# A fitted model's guesses for materials that may not exist (not first-principles results)

compound  symmetry  system  method  result
ScZrN2  P4/mmm  (110) surface  ML-DFT (r2SCAN)  work function φ 2.02 eV
ZnWO4  Immm  temperature: 300  ML-DFT (r2SCAN)  directionally averaged lattice thermal conductivity κl at 300 K for a monoisotopic composition (Peierls–Boltzmann equation, r2SCAN) 5.1 W m-1 K-1